{"compound": "monoclinic Mn3Si3Te4Se8", "space_group": "#7", "method": "ML-r²SCAN+rVV10 and HSE06", "ε∞": 9.6}
{"compound": "monoclinic GaSO2F", "space_group": "#11", "method": "ML-DFT (r2SCAN)", "ε∞": 3.08}
{"compound": "triclinic H12C11SN3", "space_group": "#2", "method": "ML-DFT (r2SCAN)", "ε_elec from r2SCAN": 3.12}
{"compound": "trigonal radium niobium oxide (Ra4Nb2O9)", "space_group": "#165", "method": "ML-DFT (r2SCAN)", "ε_elec from r2SCAN": 4.04}
{"compound": "monoclinic BrAlAs4", "space_group": "#7", "method": "ML-hybrid DFT (HSE06)", "ε∞": 7.50}
{"compound": "triclinic Ba2LaScAu2O6", "space_group": "#2", "method": "ML-DFT (r2SCAN)", "ε_elec from r2SCAN": 4.94}
{"compound": "Mg5Ag2HgGeSe5S4", "space_group": "P1", "method": "ML-DFT (r2SCAN)", "ε_elec from r2SCAN": 5.43}
{"compound": "tetragonal BeGaSiN3", "space_group": "#122", "method": "ML-DFT (r2SCAN)", "ε∞": 4.65}